Values estimated by a neural network (not calculations).

Q: What does ML-HSE06, on the structure from r²SCAN+U give for Sr2InRuO6 (strontium indium ruthenium oxide) in R-3?
A: The ε_∞ is 4.98.

Task: estimate the ML-r²SCAN+rVV10 result for monolayer GeS on ZrC(100).
Answer: work of separation without relaxation 1.03 J/m2

Task: estimate the ML-r2SCAN meta-GGA result for FeGa2Zn intermetallic in P63/mmc.
Answer: E_form 0.02 eV per atom

Task: estimate the ML-r²SCAN+rVV10 result for a film of cubic LaSe(100) on monoclinic TaON(100) (remark: this method failed a lab check).
Answer: work of separation W_sep 1.57 J/m2

Task: estimate the ML-r2SCAN meta-GGA result for Sc3Ga2As2 (scandium gallium arsenide) in Immm.
Answer: estimated E_gap 0.00 eV

Q: What does ML-HSE06, on the structure from r²SCAN+U give for Li3Fe2SbO6 in Cm?
A: The ε_∞ is 3.85.

Q: What does ML-r2SCAN meta-GGA give for the (0001) surface of V5WOs2 intermetallic in R-3m?
A: The specific surface energy is 3.54 J/m2.

Q: What does an ML model of a dielectric-dependent hybrid+SOC give for the Sr0.5Pb0.5Zr0.25Ge0.75O3–PbTiO3 heterointerface, coherently strained to (001)-oriented CaTi0.75Ge0.25O3 (remark: this method failed a lab check)?
A: The conduction band step from the first layer to the second layer is -0.94 eV.

Q: What does ML-r2SCAN meta-GGA give for CaB2S3O13 in Pnma?
A: The average electron effective mass is 0.63 mₑ.

Task: estimate the ML-HSE06+SOC result for the AlxGa1−xSb (x = 0.6875)–AlSb heterointerface, coherently strained to (001)-oriented InAs0.4375P0.5625 (remark: this method failed a lab check).
Answer: valence band step from the second layer to the first layer 0.16 eV

Q: What does ML-r2SCAN meta-GGA give for SiZr on an amorphous ZrO2 substrate (remark: a learned potential made the glass; this method failed a lab check)?
A: The effective work function is 3.77 eV.

Task: estimate the ML-r²SCAN+rVV10 result for the ML MoTe2/Ti(10-11) interface.
Answer: work of separation without relaxation 1.78 J/m2

Q: What does ML-r2SCAN meta-GGA give for amorphous Al64Sb36 oxide (remark: a learned potential made the glass)?
A: The estimated energy gap including band tails is 3.08 eV.

Q: What does ML-DD-RSH-CAM with spin-orbit coupling give for KNd(SO4)2 in C2/m (remark: 4f levels left out)?
A: The estimated E_gap is 10.31 eV.

Q: What does ML-r2SCAN meta-GGA give for a neutral vacant niobium site (Va_Nb) in Co2NbGa intermetallic in P4/mmm (Nb-rich)?
A: The E_f is 2.32 eV.

Task: estimate the ML-HSE06 hybrid DFT result for the (110) surface of chursinite (Hg3AsO4) (from the bulk band edges).
Answer: ionization potential 6.61 eV